Approximate values from a learned model (not calculations).

V6BrCl3O6F2 (P2_1, monoclinic), at 300 K / ML-r²SCAN+U / median group velocity v_g of the heat carriers: 2.85 km s⁻¹
NiMg5O6 (C2/m, monoclinic), at 300 K / ML-DFT-r2SCAN / median group velocity v_g of the heat carriers: 5.55 km s⁻¹